ML-r2SCAN meta-GGA predicts that Hf$_{2}$PdGa intermetallic [Amm2, orthorhombic] has an estimated VBM–CBM gap of 0.0 eV.
ML-r2SCAN meta-GGA gives the barium zinc germanide BaZn$_{2}$Ge$_{2}$ [P4/nmm, tetragonal] an estimated VBM–CBM gap of 0.0 eV.
ML-r2SCAN meta-GGA predicts that the tungsten rhenium osmium carbide WRe$_{4}$OsC$_{3}$ [P-6m2, hexagonal] has an estimated VBM–CBM gap of 0.0 eV.
ML-r2SCAN meta-GGA gives Ge$_{2}$Si$_{3}$Se$_{8}$ [P-4, tetragonal] an estimated VBM–CBM gap of 1.9 eV.
ML-r2SCAN meta-GGA predicts that ordered Sc$_{2}$Al$_{0.875}$Ga$_{0.125}$Au$_{5}$ [Pbcm, orthorhombic] has an estimated VBM–CBM gap of 0.0 eV.
ML-r2SCAN meta-GGA gives Mg$_{2}$VIn intermetallic [Amm2, orthorhombic] an estimated VBM–CBM gap of 0.0 eV.
ML-r2SCAN+rVV10 predicts that Mg8Sn4Sb3P9 [I4/mmm] has an estimated VBM–CBM gap of 0.0 eV.
ML-r2SCAN+rVV10 gives Ru$_{2}$Ir$_{3}$Sb$_{5}$Te$_{5}$ [Pc, monoclinic] an estimated VBM–CBM gap of 0.6 eV.
ML-r2SCAN meta-GGA gives Li$_{3}$Mg$_{5}$SnBi$_{3}$ intermetallic [R3m, rhombohedral] an estimated VBM–CBM gap of 0.5 eV.
ML-r2SCAN+D4 predicts that ordered TiHg$_{0.5}$Zn$_{0.5}$Bi [P2$_{1}$/m, monoclinic] has an estimated VBM–CBM gap of 0.0 eV.
ML-r2SCAN meta-GGA predicts that the barium magnesium zinc oxide Ba$_{3}$MgZn$_{2}$O$_{6}$ [P3$_{1}$12, trigonal] has an estimated VBM–CBM gap of 3.1 eV.
ML-r2SCAN meta-GGA predicts that CrRh2Au [P4/mmm] has an estimated VBM–CBM gap of 0.0 eV.
ML-r2SCAN+rVV10 predicts that LiDyIn2Cl6 [R3] (remark: 4f levels left out) has an estimated VBM–CBM gap of 3.8 eV.
ML-r2SCANh predicts that Cs$_{2}$GeO$_{3}$ [Cmc2$_{1}$, orthorhombic] has an estimated VBM–CBM gap of 4.7 eV.
ML-r2SCAN meta-GGA gives the palladium silver gallium germanide Pd$_{2}$Ag$_{4}$Ga$_{3}$Ge [P-4m2, tetragonal] an estimated VBM–CBM gap of 0.0 eV.
ML-r2SCAN+rVV10 gives Be$_{3}$Se$_{2}$S [Cc, monoclinic] an estimated VBM–CBM gap of 3.2 eV.